Estimates, from a fitted model

# ML-estimated static dielectric constant; ML-estimated volume per atom [Å³]; ML-estimated formation enthalpy per atom [eV atom⁻¹]; ML-estimated rigidity modulus [gigapascals]; ML-estimated Debye temperature Θ_D [K]
K3SeO3N: 6.4, 18.97, -1.30, 11.3, 249
Sr3GaNb3O12: 32.2, 13.15, -3.05, 58, 432
SrHfO2N: 39.9, 13.63, -2.88, 103, 455
Ba2DyNbCe0.0126Pr0.0054O6.04: 41.0, 15.13, -3.42, 80, 430
Al2NiBi2Se4S3: 26.5, 23.4, -0.67, 20.5, 209
YbInSe3: 15.6, 26.8, -1.30, 18.2, 181
NdTiVO6: 22.2, 12.88, -3.16, 52, 447
Sm2SnCl4Br6: 7.8, 31.9, -1.79, 8.2, 146